Surrogate-model predictions

At the ML-estimated r2SCAN+rVV10 level, P6222 TaGe2(0001) on Fm-3m Al(111) shows a work per unit area to separate the interface into two free surfaces of 2.89 J/m².

At the ML-estimated r2SCAN+rVV10 level, TiGa₃(112) (I4/mmm)/NdS₂(100) (P2₁/c) (remark: this method failed a lab check: work of separation) shows a work per unit area to separate the interface into two free surfaces of 1.13 J/m².

At the ML-estimated r2SCAN+rVV10 level, NbN(100) (Fm3̄m)/MnAl(001) (P4/mmm) shows a work per unit area to separate the interface into two free surfaces of 2.86 J/m².

At the ML-estimated r2SCAN+rVV10 level, P4/mmm TiAl(001) on Pm-3m LaPb3(100) shows a work per unit area to separate the interface into two free surfaces of 2.58 J/m².

At the ML-estimated r2SCAN+rVV10 level, CaGa₄O₇(100) (C2/c)/MoS₂(0001) (R3m) shows a work per unit area to separate the interface into two free surfaces of 0.48 J/m².

At the ML-estimated r2SCAN+rVV10 level, PmPo(100) (Fm3̄m)/KBr(100) (Fm3̄m) (remark: this method failed a lab check: work of separation) shows a work per unit area to separate the interface into two free surfaces of 0.57 J/m².

According to ML-estimated r2SCAN+rVV10, Nb₅Si₃(110) (I4/mcm)/Nd(0001) (P6₃/mmc) has a work per unit area to separate the interface into two free surfaces of 2.99 J/m².

According to ML-estimated r2SCAN+rVV10, Zr(0001) on Sc-terminated ScB₂(0001) (remark: this method has passed no lab check, and failed one on pairs that react) has a reversible work per unit area to separate the interface into two free surfaces of 3.08 J/m².

According to ML-estimated r2SCAN+rVV10, I-42d CuInTe2(110) on Pnnm In4Te3(010) has a work per unit area to separate the interface into two free surfaces of 0.36 J/m².

At the ML-estimated r2SCAN+rVV10 level, TiS₂(0001) (P3̄m1)/LaOCl(001) (P4/nmm) shows a work per unit area to separate the interface into two free surfaces of 0.26 J/m².

At the ML-estimated r2SCAN+rVV10 level, I4/mmm Pa(101) on P6/mmm SrAg5(0001) shows a work per unit area to separate the interface into two free surfaces of 2.61 J/m².

According to ML-estimated r2SCAN+rVV10, V₆C₅(0001) (P3₁12)/LaPd₃(111) (Pm3̄m) has a work per unit area to separate the interface into two free surfaces of 3.28 J/m².